Cd(0001) on Si2N2O(110) (sinoite structure) | ML-r2SCAN+rVV10 (remark: this method failed a lab check) | work of separation: 1.01 J/m²